Zn8B4TaSb3N16 (space group P1)
functional: ML-r2SCAN meta-GGA
mean atomic volume: 11 A^3/atom

interface of InxGa1−xAs (x = 0.5) with MgS1−xTex (x = 0.375) grown on GaSb(001)
functional: ML-HSE06+SOC
predicted band gap Eg of In0.5Ga0.5As: 0.30 eV

Ir2Al (space group Pnma)
functional: ML-r2SCAN meta-GGA
phonon free energy Fph(200 K): 15 meV/atom

IrLuSr2O6 (space group Fm-3m)
functional: ML-r2SCAN meta-GGA
unscreened Drude plasma energy: 2.1 eV

Sc5Gd5BaSe4O24 (space group P21), at 300 K
functional: ML-r2SCAN meta-GGA
frequency at 90% cumulative lattice thermal conductivity: 149 cm^-1

IrAg2MoAs (space group P4/nmm)
functional: ML-r²SCAN+rVV10
θ_Debye: 259 K

CrTi15O8 (space group Imm2)
functional: ML-r2SCAN meta-GGA
Js: 0.01 T

ZrTb2S5 (space group Pnma)
functional: ML-r²SCANh
mean atomic volume: 20 A^3/atom

Al4Rh3Au (space group P4/mmm)
functional: ML-r2SCAN meta-GGA
optical reflectivity R at 650 nm: 58 %

C6H5N3O (space group P21/c)
functional: ML-r²SCAN+rVV10
energy offset between the first and second valence bands: 0.00 eV

ZrMo2O8 (space group P213)
functional: ML-r2SCAN meta-GGA
single-crystal elastic constant C11: 135 GPa

Sr5Si4GeN10 (space group I-4)
functional: ML-r2SCAN meta-GGA
intensity of the strongest IR band: 4254 km/mol